# Surrogate-model predictions (not simulated directly)

- InCu$_2$BS$_4$ (space group I$\bar{4}$), neutral copper vacancy defect, in the copper-rich limit: ML-r²SCAN defect formation energy 0.4 eV
- K2RuOs3O12 (space group C2), neutral O vacancy, O-rich: ML-r²SCAN defect formation energy 2.0 eV
- Si4Ni11 (space group R3m), neutral Ni vacancy, Ni-rich: ML-r²SCAN defect formation energy 0.5 eV
- LaTiN$_2$ (space group P4/mmm), neutral titanium vacancy defect, in the titanium-rich limit: ML-r²SCAN defect formation energy 2.6 eV
- W$_2$Ga$_6$Mn$_6$Ra$_{21}$N$_{28}$ (space group P2), neutral nitrogen vacancy defect, in the nitrogen-rich limit: ML-r²SCAN defect formation energy 1.2 eV
- Zn$_3$TeSe$_2$O$_4$ (space group P2$_1$/c), neutral oxygen vacancy defect, in the oxygen-rich limit: ML-r²SCAN defect formation energy 2.5 eV
- IO$_2$ (diiodine tetroxide) (space group P2$_1$/c), neutral oxygen vacancy defect, in the oxygen-rich limit: ML-r²SCAN defect formation energy 1.0 eV
- LiFeSiO4 (space group Cmcm), neutral O vacancy, O-rich: ML-r2SCAN+U defect formation energy 4.7 eV
- Ag2SnSe3 (space group Imm2), neutral Se vacancy, Se-rich: ML-r2SCAN+rVV10 defect formation energy 1.1 eV
- CaTiO$_3$ (calcium titanium trioxide) (space group R$\bar{3}$), neutral oxygen vacancy defect, in the oxygen-rich limit: ML-r2SCAN+U defect formation energy 6.4 eV
- La7Al8ThO24 (space group R32), neutral O vacancy, O-rich: ML-r²SCAN defect formation energy 6.7 eV
- ReAlN (space group P$\bar{6}$2m), neutral rhenium vacancy defect, in the rhenium-rich limit: ML-r²SCAN defect formation energy 1.6 eV
- zircon-type lutetium orthoarsenate, neutral oxygen vacancy defect, in the oxygen-rich limit: ML-r2SCAN0 defect formation energy 3.1 eV
- Ba$_2$Tl$_2$GeSe$_5$ (space group P$\bar{1}$), neutral germanium vacancy defect, in the germanium-rich limit: ML-r²SCAN defect formation energy 2.9 eV
- Ba3ZnSi2O8 (space group P-3), neutral Zn vacancy, Zn-rich: ML-r²SCAN defect formation energy 6.1 eV
- AgK$_2$F$_5$ (space group C2/c), neutral fluorine vacancy defect, in the fluorine-rich limit: ML-r²SCAN defect formation energy 1.7 eV
- Y6Tl6BiN3 (space group R-3m), neutral N vacancy, N-rich: ML-r²SCAN defect formation energy 3.9 eV
- Pt$_6$Sn$_2$Co$_{21}$ (space group Fm$\bar{3}$m), neutral tin vacancy defect, in the tin-rich limit: ML-r²SCAN defect formation energy 1.6 eV
- Sn$_3$Tc$_2$Cl$_{12}$F$_8$ (space group I4/mmm), neutral chlorine vacancy defect, in the chlorine-rich limit: ML-r2SCAN+rVV10 defect formation energy 1.9 eV
- AlCd$_2$CuSe$_4$ (space group I$\bar{4}$), neutral selenium vacancy defect, in the selenium-rich limit: ML-r2SCANh defect formation energy 3.1 eV
- Ti5Hf3Ac8 (space group R-3m), neutral Ac vacancy, Ac-rich: ML-r²SCAN defect formation energy 1.5 eV
- FAl$_2$ (space group P6$_3$/mmc), neutral fluorine vacancy defect, in the fluorine-rich limit: ML-r²SCAN defect formation energy 4.2 eV
- Rh$_{13}$Sb$_3$ (space group Pm$\bar{3}$m), neutral rhodium vacancy defect, in the rhodium-rich limit: ML-r²SCAN defect formation energy 0.6 eV
- Ba$_2$AlTaO$_6$ (barium aluminum tantalate) (space group R$\bar{3}$), neutral oxygen vacancy defect, in the oxygen-rich limit: ML-r²SCAN defect formation energy 6.9 eV
- Th3Rh7Mo2 (space group R-3m), neutral Th vacancy, Th-rich: ML-r²SCAN defect formation energy 3.3 eV
- Al$_4$PbO$_7$ (space group C2/c), neutral oxygen vacancy defect, in the oxygen-rich limit: ML-r²SCAN defect formation energy 6.1 eV
- CaCo3Hf4O12 (space group Im-3), neutral O vacancy, O-rich: ML-r2SCAN+U defect formation energy 6.2 eV
- Pt$_6$Pd$_2$Hf (space group Immm), neutral palladium vacancy defect, in the palladium-rich limit: ML-r²SCAN defect formation energy 1.0 eV
- V$_{13}$SrO$_{18}$ (space group P1), neutral strontium vacancy defect, in the strontium-rich limit: ML-r2SCAN+U defect formation energy 4.8 eV
- GaInAg$_2$Se$_4$ (space group I$\bar{4}$), neutral silver vacancy defect, in the silver-rich limit: ML-r2SCAN+rVV10 defect formation energy 0.6 eV
- CuAgS$_2$ (space group C2/m), neutral silver vacancy defect, in the silver-rich limit: ML-r²SCAN defect formation energy 0.6 eV
- CaSO$_4$ (anhydrous calcium sulfate) (space group I4$_1$/a), neutral oxygen vacancy defect, in the oxygen-rich limit: ML-HSE06 defect formation energy 3.0 eV